# ML estimates for real and hypothetical materials (not first-principles results)

Calculations on the (211) surface of FeCoAl12 (space group Amm2) with ML-r2SCAN yield a work function of 4.26 eV.
Calculations on the (21-31) surface of CaCu3Ge2 (space group P6/mmm) with ML-r2SCAN yield a work function of 3.94 eV.
Calculations on a MgPPr(0 0 1) slab (space group P4/nmm) with ML-r2SCAN yield a work function of 2.49 eV.
Calculations on a HfIn2MoOs4(1 1 2) slab (space group P4/mmm) with ML-r2SCAN yield a work function of 4.61 eV.
With ML-r2SCAN, we obtain for a Fe4Ni(0 0 1) slab (space group Fmmm) a work function of 4.56 eV.
With ML-r2SCAN, we obtain for the (110) surface of Co2ZnIn (space group Pmm2) a work function of 4.39 eV.
With ML-r2SCAN, we obtain for the (010) surface of Ba3Ag (space group Cmcm) a work function of 2.38 eV.
With ML-r2SCAN, we obtain for a B2Ni13Pr3(10-10) slab (space group P6/mmm) a work function of 3.67 eV.
With ML-r2SCAN, we obtain for a Mo3Si4(1 1 0) slab (space group I4/mmm) a work function of 4.27 eV.
Calculations on the (10-1) surface of Sr3NiZn3 (space group C2/m) with ML-r2SCAN yield a work function of 2.54 eV.
With ML-r2SCAN+rVV10, we obtain for a sigma-phase AlNb2(2 1 1) slab a work function of 4.16 eV.
With ML-r2SCAN, we obtain for an AlB4Mg2O(01-15) slab (space group R-3m) a work function of 3.53 eV.
Calculations on a CoNiRu6(2 0 1) slab (space group Pm-3) with ML-r2SCAN yield a work function of 4.84 eV.
With ML-r2SCAN, we obtain for the (010) surface of Hf9Mg10Zr6Ta10Si5 (space group C2/m) a work function of 3.69 eV.
With ML-r2SCAN+rVV10, we obtain for the (001) surface of Mn2NbO4 (space group I4/mmm) a work function of 3.47 eV.
Calculations on the (010) surface of Zr6ON2 (space group Pnnm) with ML-r2SCAN yield a work function of 3.12 eV.